Surrogate-model predictions for possibly hypothetical materials.

ML-hybrid DFT (HSE06) gives Li2BaGeS4 (I-42m) (remark: without LO-TO splitting) an ω$_{max}$(Γ) of 404 cm^-1.
ML-r²SCAN+U predicts that Li3FeO3 (Pnma) (remark: without LO-TO splitting) has an ω$_{max}$(Γ) of 734 cm^-1.
ML-DFT (r2SCAN) gives B$_{2}$CdO$_{18}$TiY$_{6}$ (No. 4) (remark: without LO-TO splitting) an ω$_{max}$(Γ) of 1426 cm^-1.
ML-DFT (r2SCAN) gives MgF$_{2}$ (magnesium fluoride) (No. 136) (remark: without LO-TO splitting) an ω$_{max}$(Γ) of 543 cm^-1.
ML-r²SCAN+U predicts that MgO$_{10}$V$_{4}$ (No. 38) (remark: without LO-TO splitting) has an ω$_{max}$(Γ) of 1079 cm^-1.
ML-r²SCANh predicts that Mg$_{3}$O$_{14}$P$_{2}$Pb$_{3}$Te (No. 150) (remark: without LO-TO splitting) has an ω$_{max}$(Γ) of 1071 cm^-1.
ML-r²SCAN+rVV10 predicts that Sc3Zn5Se6S2 (P-4m2) (remark: without LO-TO splitting) has an ω$_{max}$(Γ) of 321 cm^-1.
ML-DFT (r2SCAN) predicts that BaCe2BeS5 (I4/mcm) (remark: without LO-TO splitting) has an ω$_{max}$(Γ) of 571 cm^-1.
ML-DFT (r2SCAN) gives Zr2Pt2GaBi (I-42d) (remark: without LO-TO splitting) an ω$_{max}$(Γ) of 225 cm^-1.
ML-DFT (r2SCAN) predicts that BiN$_{2}$O$_{24}$Si$_{6}$Ti$_{6}$Y (No. 146) (remark: without LO-TO splitting) has an ω$_{max}$(Γ) of 1076 cm^-1.
ML-DFT (r2SCAN) gives B$_{2}$Li$_{3}$O$_{6}$Y (No. 2) (remark: without LO-TO splitting) an ω$_{max}$(Γ) of 1350 cm^-1.
ML-r²SCAN+rVV10 predicts that Ca$_{4}$P$_{2}$Se (No. 122) (remark: without LO-TO splitting) has an ω$_{max}$(Γ) of 292 cm^-1.
ML-DFT (r2SCAN) gives Ba2Li4AlTeO9 (Fmm2) (remark: without LO-TO splitting) an ω$_{max}$(Γ) of 792 cm^-1.
ML-r²SCAN0 gives Be$_{2}$F$_{8}$Rb$_{3}$Tl (No. 164) (remark: without LO-TO splitting) an ω$_{max}$(Γ) of 896 cm^-1.
ML-DFT (r2SCAN) predicts that LaY2C4 (C2/m) (remark: without LO-TO splitting) has an ω$_{max}$(Γ) of 1578 cm^-1.
ML-r²SCAN+U predicts that Ce$_{2}$O$_{4}$Sr (No. 62) (remark: without LO-TO splitting) has an ω$_{max}$(Γ) of 550 cm^-1.
ML-DFT (r2SCAN) gives BaO$_{6}$SrTaY (No. 86) (remark: without LO-TO splitting) an ω$_{max}$(Γ) of 828 cm^-1.
ML-HSEsol predicts that BiLiS$_{2}$ (No. 67) (remark: without LO-TO splitting) has an ω$_{max}$(Γ) of 319 cm^-1.
ML-r²SCAN+U predicts that NiF$_{2}$ (nickel(II) fluoride) (No. 136) (remark: without LO-TO splitting) has an ω$_{max}$(Γ) of 522 cm^-1.
ML-HSEsol gives NaPaSb$_{2}$ (No. 166) (remark: without LO-TO splitting) an ω$_{max}$(Γ) of 172 cm^-1.
ML-r²SCAN+U gives Be$_{2}$La$_{2}$LuO$_{7}$ (No. 143) (remark: without LO-TO splitting) an ω$_{max}$(Γ) of 845 cm^-1.
ML-r²SCAN+rVV10 gives Cu$_{3}$KSc$_{4}$Se$_{10}$ (No. 82) (remark: without LO-TO splitting) an ω$_{max}$(Γ) of 271 cm^-1.
ML-r²SCAN+rVV10 gives Zn2GeO6 (C2/m) (remark: without LO-TO splitting) an ω$_{max}$(Γ) of 955 cm^-1.
ML-DFT (r2SCAN) predicts that C$_{8}$Hf$_{6}$Sn$_{3}$Sr$_{2}$ (No. 187) (remark: without LO-TO splitting) has an ω$_{max}$(Γ) of 771 cm^-1.